# Values estimated by a neural network for known or invented materials

amorphous Lu<sub>2</sub>O<sub>3</sub>-TiO<sub>2</sub>-Ga<sub>2</sub>O<sub>3</sub>-Nb<sub>2</sub>O<sub>5</sub> (molar ratio 50:27.6:12.9:9.5) / ML-r²SCAN+rVV10 (remark: a learned potential made the glass) / formation energy E<sub>f</sub> -3.4 eV/atom
Hf4Ti4SiGe3 (P4/nmm), neutral Ge vacancy, Ge-rich / ML-DFT (r2SCAN) / ΔE<sub>f</sub> 4.1 eV
Cu<sub>3</sub>Si<sub>2</sub>NbSe<sub>4</sub> (Cm) / ML-hybrid DFT (HSE06) / formation energy from the elements -0.4 eV/atom
ordered In<sub>0.25</sub>Ga<sub>0.75</sub>BO<sub>3</sub> (C2/c) / ML-r²SCAN+rVV10 / predicted E<sub>g</sub> 4.3 eV
ordered GaAs<sub>0.5</sub>P<sub>0.5</sub> (I-42d), phosphorus self-interstitial (P<sub>i</sub>) / ML-hybrid DFT (HSE06) (remark: further charges may be stable) / E(0/+1) - E<sub>VBM</sub> 0.7 eV
MgZn<sub>2</sub>Te<sub>3</sub> (Imm2), nickel replacing zinc (Ni<sub>Zn</sub>) / ML-hybrid DFT (HSE06) (remark: further charges may be stable) / E(0/+1) - E<sub>VBM</sub> 0.0 eV
MgZnS2 (P-4m2), S on Mg's site, in the growth that favours it most / ML-r²SCAN with HSE06 band edges (remark: further charges may be stable) / formation energy (E<sub>F</sub> = E<sub>g</sub>/2) 2.1 eV
amorphous S<sub>54</sub>Ge<sub>23</sub>Te<sub>14</sub>Sb<sub>9</sub> / ML-hybrid DFT (HSE06) (remark: a learned potential made the glass) / predicted energy gap excluding band tails 2.4 eV